Values estimated by a neural network for possibly hypothetical materials (not simulated directly):

Hf4Ta5 (001) (I4/mmm, No. 139)
functional: an ML model of the study of adsorption in HSE06+D4 (starting from r2SCAN's structures)
oxygen adsorption energy E_ads at the HSE06-D4 level: -3.2 eV

YMgPt6 (P4/mmm), (110) surface
functional: ML-RPBE
ΔE_S (RPBE): -1.9 eV

BPTa2 (0001) (P63/mmc, No. 194)
functional: ML-RPBE
ΔE_H (RPBE): -0.9 eV

AlC4Zr3 (112) (Immm, No. 71)
functional: an ML model of the study of adsorption in HSE06+D4 (starting from r2SCAN's structures)
oxygen adsorption energy E_ads at the HSE06-D4 level: -2.1 eV

Au2BaFe8RhZn6 (0001) (P3m1, No. 156)
functional: ML-DFT (r2SCAN)
NH3 adsorption energy (r2SCAN): -0.7 eV

B4MnNbTa (110) (Imm2, No. 44)
functional: ML-RPBE
ΔE_O (RPBE): -1.1 eV

Ti3TaN2 (Cmcm), (100) surface
functional: ML-RPBE
ΔE_H (RPBE): -1.1 eV

NiPt4Zn3 (110) (I4/mmm, No. 139)
functional: ML-RPBE
ΔE_C (RPBE): 2.6 eV

Ni2PtSi2 (112) (I4/mmm, No. 139)
functional: ML-RPBE
ΔE_H (RPBE): -0.3 eV

MgSr4Te5 (I-4m2), (1110) surface
functional: an ML model of the study of adsorption in HSE06 (starting from r2SCAN+rVV10's structures)
energy of adsorption of CO from the Heyd–Scuseria–Ernzerhof (HSE06) functional: -0.4 eV

Sr2NbO4 (I4/mmm), (101) surface
functional: ML-RPBE
*NH2 adsorption energy ΔE from RPBE: -1.4 eV

Zr9Ta8Si3C2 (P63/mmc), (11-20) surface
functional: ML-RPBE
ΔE_H (RPBE): -1.0 eV

Te2ZnZr (100) (Pnma, No. 62)
functional: an ML model of the study of adsorption in HSE06+D4 (starting from r2SCAN+rVV10's structures)
sulfur adsorption energy E_ads at the HSE06-D4 level: -1.2 eV

ZnWSiN4 (R3m), (11-20) surface
functional: ML-RPBE
ΔE_O (RPBE): 0.5 eV

Ga4MnRu5 (10-1) (C2/m, No. 12)
functional: ML-RPBE
ΔE_H (RPBE): -0.5 eV

Ru (Fm-3m), (111) surface
functional: ML-BEEF-vdW, on RPBE's structures
ΔE_CH3* (BEEF-vdW): 0.6 eV

AlO4Ra2 (101) (I4/mmm, No. 139)
functional: ML-RPBE
ΔE_H (RPBE): -2.0 eV

Au6PdZn2 (201) (P42/mnm, No. 136)
functional: ML-RPBE
ΔE_N (RPBE): 2.1 eV

PRu3 (100) (I-4, No. 82)
functional: ML-RPBE
ΔE_C (RPBE): 1.7 eV

Au3MgSc2 (103) (P4/mmm, No. 123)
functional: ML-RPBE
*CH3 adsorption energy ΔE from RPBE: 0.5 eV

NNi2 (104) (P4/mmm, No. 123)
functional: ML-RPBE
ΔE_S (RPBE): -1.0 eV

CGaHo3 (100) (Pm-3m, No. 221)
functional: ML-DFT (r2SCAN)
r2SCAN-calculated sulfur adsorption energy ΔE_S: -3.9 eV

AlC4NSi4 (010) (Cmc21, No. 36)
functional: ML-RPBE
*OH adsorption energy ΔE from RPBE: -0.4 eV

Au2InMg (10-1) (P2/m, No. 10)
functional: ML-DFT (r2SCAN)
r2SCAN-calculated hydrogen adsorption energy ΔE_H: 0.1 eV